Properties predicted by machine learning for real and hypothetical materials.

According to ML-r2SCAN with HSE06 band edges, TiCr2 on c-BN(110) (remark: this method failed a lab check) has a Schottky barrier to the conduction band of 3.14 eV.
At the ML-r2SCAN with HSE06 band edges level, TaPd2 on AlP(001) (remark: this method failed a lab check) shows a Schottky barrier to the conduction band of 0.76 eV.
According to ML-r2SCAN with HSE06 band edges, the Ti₃Pt–SiGe(001) interface (remark: this method failed a lab check) has a Schottky barrier to the conduction band of 0.49 eV.
According to ML-r2SCAN with HSE06 band edges, the Pd₂Ge–ZnO(10-10) interface (remark: this method failed a lab check) has a Schottky barrier to the conduction band of 0.14 eV.
At the ML-r2SCAN with HSE06 band edges level, the NbGe₂–O-terminated diamond(111) interface (remark: this method failed a lab check) shows a Schottky barrier to the conduction band of 3.85 eV.
According to ML-r2SCAN with HSE06 band edges, the Cr₃Ga–Ge(110) interface (remark: this method failed a lab check) has a Schottky barrier to the conduction band of 0.50 eV.
At the ML-r2SCAN with HSE06 band edges level, the Mo₃Si–SiGe(001) interface (remark: this method failed a lab check) shows a Schottky barrier to the conduction band of 0.67 eV.
At the ML-r2SCAN with HSE06 band edges level, the PdAs₂–ZnO(0001) interface (remark: this method failed a lab check) shows a Schottky barrier to the conduction band of -0.17 eV.
According to ML-r2SCAN with HSE06 band edges, the Hf₅Ge₃–GaAs(001) interface (remark: this method failed a lab check) has a Schottky barrier to the conduction band of 0.61 eV.
According to ML-r2SCAN with HSE06 band edges, the YSn₃–4H-SiC(0001) interface (remark: this method failed a lab check) has a Schottky barrier to the conduction band of 1.36 eV.
At the ML-r2SCAN with HSE06 band edges level, RhPb2 on Ge(111) (remark: this method failed a lab check) shows a Schottky barrier to the conduction band of 0.65 eV.
According to ML-r2SCAN with HSE06 band edges, the NbAl₃–AlGaAs₂(001) interface (remark: this method failed a lab check) has a Schottky barrier to the conduction band of 0.70 eV.